Estimates only: a machine-learned model predicted what each named method would give, and no value below is a calculation or measurement. Some random noise has been added.

The surrogate HSE06 prediction for the neutral complex binding energy of a single Pt interstitial directly beside In at a site normally held by Zr in monoclinic ZrO2 is 4.4 eV.
The interstitial trapping energy (energy before capture minus energy after, neutral charge states throughout) obtained with surrogate HSE06 for the B interstitial bound to the TeV complex in silicon is 6.0 eV.
Using surrogate HSE06, we find that the trap binding energy (last interstitial only, all species neutral, positive if trapped) for the Zr_i defect bound to a vacancy with three Se on neighbouring lattice sites in germanium is about 2.32 eV.
Turning to Au(111) deposited over 0.19 ML of S on NbSi2(11-21) (C40 structure) (remark: this method has passed no lab check, and failed one on pairs that react), the surrogate r2SCAN+rVV10 relaxed work of separation amounts to 1.41 J/m².
For the defect-pair binding energy (all species neutral, positive for attraction) for Mn occupying one N site and Sn occupying one Si site on neighbouring sites in orthorhombic Si2N2O, the surrogate HSE06 value is about 1.66 eV.
Method: surrogate HSE06; property: binding energy (cost of moving the two defects far apart, all species neutral); structure: Mg substituting for Sc adjacent to one Ta atom in an interstitial position in Sc2O3 (Ia-3); value: 5.07 eV.
If surrogate r2SCAN+rVV10 is used for a film of Cr(110) on WB(112) (α-MoB structure) with S impurities at 5.2e14 cm⁻² at the interface (remark: this method has passed no lab check, and failed one on pairs that react), the resulting relaxed work of separation (impurity left on the energetically preferred surface) is 1.9 J/m².
